Crystal  Symmetry  Method  Highest phonon frequency [cm-1]
KCs3S4  #71  ML-r²SCAN  430